Estimates, from a fitted model

# ML-estimated elastic constant C12 [GPa]; ML-estimated bulk modulus [GPa]; ML-estimated volume per atom [Å³ per atom]; ML-estimated formation enthalpy [eV/atom]
yttrium magnesium oxide (Y2MgO4) [No. 227]: 110 139 13.73 -3.66
Mn2.43Fe0.47Ca0.12Al1.881Ga0.099Si3O12: 110 178 9.84 -2.91
intermetallic Os0.4Pt0.6: 240 318 14.59 0.05
TiBr3.88Cl0.12: 4.6 7.1 35.3 -1.32
intermetallic Zr0.95Hf0.05: 69 93 23.2 -0.07
indium iron oxide (In2FeO4): 140 164 12.61 -1.79
gadolinium telluride (Gd3Te2) [No. 166]: 25 51 29.9 -1.34
HoMn2B2C: 90 160 10.90 -0.51
intermetallic La1.49V0.51: 22 32.2 30.9 0.04
intermetallic Fe0.1216Ni2.9184Al0.88Ta0.08: 150 185 11.52 -0.39
MgGe2: 43 54 21.4 -0.12
ScGeSe4 [No. 141]: 18 42.8 24.8 -0.94
rhodium cobalt germanide (Rh2CoGe): 180 226 13.11 -0.35
PW3: 230 303 14.55 -0.21
Au0.94Pd0.06: 160 175 16.81 0.00
RbAgSeO4 [No. 173]: 29 32.7 17.48 -1.11